Estimates for ideal, clean interfaces

## orthorhombic LaBO₃(100) on a monoclinic Gd₃BiO₃(20-1) substrate
ML-estimated r²SCAN+rVV10 results
separation work: 1.55 J/m2

## tetragonal Y₂BiO₂(103) on a tetragonal MnPt(101) substrate
ML-estimated r²SCAN+rVV10 results
separation work: 1.78 J/m2

## tetragonal NbRu(110) on a tetragonal SnO₂(110) substrate
ML-estimated r²SCAN+rVV10 results
remark: this method failed a lab check: work of separation
separation work: 3.11 J/m2

## tetragonal MnIr(112) on a monoclinic CuAl(001) substrate
ML-estimated r²SCAN+rVV10 results
separation work: 3.72 J/m2

## cubic LuMg(100) on a 4H SiC(11-20) substrate
ML-estimated r²SCAN+rVV10 results
remark: this method failed a lab check: work of separation
separation work: 3.56 J/m2

## Y(0001) in contact with zircon-type YVO₄(100)
ML-estimated r²SCAN+rVV10 results
remark: this method failed a lab check: a work of adhesion's change between two substrates
ideal work of separation (W_sep): 2.29 J/m2

## orthorhombic NiB(010) on a cubic Mo₃Si(110) substrate
ML-estimated r²SCAN+rVV10 results
separation work: 3.93 J/m2

## hexagonal TaSi₂(10-10) on a W(100) (Im-3m) substrate
ML-estimated r²SCAN+rVV10 results
separation work: 5.25 J/m2

## orthorhombic AgCuS(100) on a rhombohedral KDyS₂(0001) substrate
ML-estimated r²SCAN+rVV10 results
separation work: 0.52 J/m2

## Pm-3m Ti3AlN(110) on Pn-3m Cu2O(110)
ML-estimated r²SCAN+rVV10 results
remark: this method failed a lab check: work of separation
separation work: 3.84 J/m2

## orthorhombic TaB(111) on a hexagonal Ti₃Se₄(11-20) substrate
ML-estimated r²SCAN+rVV10 results
separation work: 1.68 J/m2

## rhombohedral RbErS₂(10-11) on a tetragonal ZnF₂(100) substrate
ML-estimated r²SCAN+rVV10 results
separation work: 0.84 J/m2

## tetragonal Zr₃Si(100) on a cubic LaAlO₃(110) substrate
ML-estimated r²SCAN+rVV10 results
remark: this method failed a lab check: work of separation
separation work: 2.26 J/m2

## P-31c Ti6O(0001) on P-3m1 La2O3(0001)
ML-estimated r²SCAN+rVV10 results
remark: this method failed a lab check: work of separation
separation work: 2.3 J/m2

## cubic Ag(111) on a cubic Fe₃O₄(111) substrate
ML-estimated r²SCAN+rVV10 results
separation work: 2.02 J/m2

## cubic VTc(100) on a cubic MgSc₂S₄(100) substrate
ML-estimated r²SCAN+rVV10 results
remark: this method failed a lab check: work of separation
separation work: 1.91 J/m2

## cubic ScPt(110) on an orthorhombic PtSi(101) substrate
ML-estimated r²SCAN+rVV10 results
separation work: 2.95 J/m2

## monoclinic ZrO₂(11-1) on a cubic RbBr(100) substrate
ML-estimated r²SCAN+rVV10 results
separation work: 0.43 J/m2

## rhombohedral Bi(0001) on a tetragonal TmOI(001) substrate
ML-estimated r²SCAN+rVV10 results
remark: this method failed a lab check: work of separation
separation work: 0.3 J/m2

## P-3m1 MgAl2C2(10-11) on I-42d CuInS2(110)
ML-estimated r²SCAN+rVV10 results
separation work: 0.9 J/m2

## cubic NbIr₃(111) on a rhombohedral B₆O(0001) substrate
ML-estimated r²SCAN+rVV10 results
remark: this method failed a lab check: work of separation
separation work: 4.61 J/m2

## orthorhombic TiSi(210) on a tetragonal TaMoN(001) substrate
ML-estimated r²SCAN+rVV10 results
separation work: 1.58 J/m2

## orthorhombic PtGe₂(010) on a cubic LaN(100) substrate
ML-estimated r²SCAN+rVV10 results
remark: this method failed a lab check: work of separation
separation work: 1.55 J/m2

## cubic Ta(100) on a cubic NbC(100) substrate
ML-estimated r²SCAN+rVV10 results
separation work: 5.32 J/m2

## cubic TmAu(111) on a monoclinic MoO₂(10-1) substrate
ML-estimated r²SCAN+rVV10 results
separation work: 2.56 J/m2

## tetragonal Mo₂N(100) on a tetragonal ZrH₂(101) substrate
ML-estimated r²SCAN+rVV10 results
separation work: 3.04 J/m2

## orthorhombic PdSi(101) on an orthorhombic Y₃Ge₅(010) substrate
ML-estimated r²SCAN+rVV10 results
separation work: 1.96 J/m2

## C2/m MgV2O6(001) on Fm-3m K2Te(110)
ML-estimated r²SCAN+rVV10 results
separation work: 0.39 J/m2

## orthorhombic Ir₂Si(001) on a rhombohedral Sr₃P₂O₈(01-15) substrate
ML-estimated r²SCAN+rVV10 results
remark: this method failed a lab check: work of separation
separation work: 0.92 J/m2

## cubic MgAg(100) on a tetragonal Ti₅Te₄(110) substrate
ML-estimated r²SCAN+rVV10 results
separation work: 0.9 J/m2

## tetragonal CrO₂(101) on a tetragonal ZrO₂(100) substrate
ML-estimated r²SCAN+rVV10 results
remark: this method failed a lab check: work of separation
separation work: 1.87 J/m2

## hexagonal Ti₂AlN(0001) on a cubic LaN(100) substrate
ML-estimated r²SCAN+rVV10 results
remark: this method failed a lab check: work of separation
separation work: 2.63 J/m2